Mg13OS12 (R-3) was studied in ML-r2SCAN meta-GGA, where its r2SCAN electronic dielectric constant equals 4.84. Ge(VO4)(OH) (C2/c) was studied in ML-HSE06 hybrid DFT, where its high-frequency dielectric constant equals 4.40. Within ML-r2SCAN meta-GGA, CsRb3Au2P2 (P-4) is found to have a r2SCAN electronic dielectric constant of 5.97. Within ML-HSE06, on the structure from r²SCAN+U, Rh9O14 (R32) is found to have a high-frequency dielectric constant (HSE06) of 9.5. Ba2VO4Br (Pbcm) was studied in ML-r2SCAN meta-GGA, where its r2SCAN electronic dielectric constant equals 3.37. Within ML-r2SCAN meta-GGA, gadolinium aluminate (Pnma) is found to have a r2SCAN electronic dielectric constant of 4.06. Within ML-HSE06 hybrid DFT, strontium metaniobate (C222_1) is found to have a high-frequency dielectric constant of 4.46. Within ML-HSE06 hybrid DFT, Bi14WO24 (P1) is found to have a high-frequency dielectric constant of 4.97. Within ML-r²SCANh, zinc orthoborate (R-3c) is found to have a high-frequency dielectric constant of 2.95. Cs2Hg3Sn2S8 (P-1) was studied in ML-r²SCAN and r²SCAN+rVV10, where its high-frequency dielectric constant equals 4.98. Ag2ZnSe2 (P21/c) was studied in ML-r2SCAN meta-GGA, where its r2SCAN electronic dielectric constant equals 9.7. Mg2CrO5 (C2/m) was studied in ML-r2SCAN meta-GGA, where its high-frequency dielectric constant equals 3.37. Within ML-r²SCAN and HSE06, MgMnInO4 (P4122) is found to have a high-frequency dielectric constant of 3.94. Within ML-r2SCAN meta-GGA, Mg3Ge9N36C (R3m) is found to have a high-frequency dielectric constant of 3.68. LuYO3 (P6_3/mmc) was studied in ML-HSE06 hybrid DFT, where its high-frequency dielectric constant equals 3.59. Within ML-HSE06 hybrid DFT, Ga3O3(AsO4) (I4mm) is found to have a high-frequency dielectric constant of 3.32. Within ML-r2SCAN meta-GGA, Al4SnSe4 (Pa-3) is found to have a high-frequency dielectric constant of 6.78. Rb2La2Ti3O10 (I4/mmm) was studied in ML-HSE06 hybrid DFT, where its high-frequency dielectric constant equals 4.26. Within ML-HSE06 hybrid DFT, GdZr3Sc3W6O30 (P-1) is found to have a high-frequency dielectric constant of 3.79. Within ML-HSE06 hybrid DFT, Ga2Bi2Si3O12 (I4/mmm) is found to have a high-frequency dielectric constant of 3.68. lutetium tellurate (P2/c) was studied in ML-HSE06 hybrid DFT, where its high-frequency dielectric constant equals 3.73. Within ML-HSE06 hybrid DFT, Fe3CoBi2SbO11 (P2_12_12_1) is found to have a high-frequency dielectric constant of 5.23. Ca2TmNbO6 (Imm2) was studied in ML-HSE06 hybrid DFT, where its high-frequency dielectric constant equals 3.88. Within ML-HSE06 hybrid DFT, Sc2Pt2AlSb (I-42d) is found to have a high-frequency dielectric constant of 14.8. Within ML-r2SCAN meta-GGA, InPO3 (P21/c) is found to have a high-frequency dielectric constant of 3.62. Within ML-HSE06 hybrid DFT, Zn2S3 (P-6m2) is found to have a high-frequency dielectric constant of 5.13. Rb2NaB9C6N10 (Pbcn) was studied in ML-r2SCAN meta-GGA, where its high-frequency dielectric constant equals 4.15. Within ML-r2SCAN meta-GGA, Cs30Li6I2Cl17F17 (P2_1/c) is found to have a r2SCAN electronic dielectric constant of 2.41. LaHfF7 (P2_1) was studied in ML-r²SCAN0, where its high-frequency dielectric constant equals 2.04. Within ML-r2SCAN meta-GGA, AlWO5 (P-1) is found to have a r2SCAN electronic dielectric constant of 4.60. Within ML-r2SCAN meta-GGA, LaGdAs2Se4O2 (P2_1/c) is found to have a r2SCAN electronic dielectric constant of 8.5. Within ML-B3LYP, Zn3BeTe4 (R3m) is found to have a high-frequency dielectric constant of 6.99.